These calculated values have been blurred a little, so none is exact.

Here the conduction band offset Ec(WSi2N4) − Ec(SnSe) for WSi2N4 on SnSe is given by approximate r2SCAN+rVV10 with HSE06 band edges as about -0.17 eV.
Result for 1L-ZrSe2/1L-In2Se3-oct, approximate r2SCAN+rVV10 with HSE06 band edges level, conduction band offset Ec(ZrSe2) − Ec(In2Se3-oct): about 0.65 eV.
We report the approximate r2SCAN+rVV10 with HSE06 band edges conduction band offset Ec(WS2) − Ec(Mo0.5W0.5Se2) for 1L-WS2/1L-W0.5Mo0.5Se2 as about -0.11 eV.
Our approximate r2SCAN+rVV10 with HSE06 band edges estimate of the conduction band offset Ec(PdS2) − Ec(ZrSeS) for PdS2 on ZrSeS is about 0.50 eV.
The approximate r2SCAN+rVV10 with HSE06 band edges data give the conduction band offset Ec(BiClTe) − Ec(GeBi2Te4) for BiClTe on GeBi2Te4 as 0.49 eV.
Property: conduction band offset Ec(CaI2) − Ec(Bi2Se3); system: 1L-CaI2/1L-Bi2Se3; approximate r2SCAN+rVV10 with HSE06 band edges value: 3.30 eV.
Estimated conduction band offset Ec(PtS2) − Ec(MoSi2N4) for 1L-PtS2/1L-MoSi2N4 (approximate r2SCAN+rVV10 with HSE06 band edges): -0.63 eV.
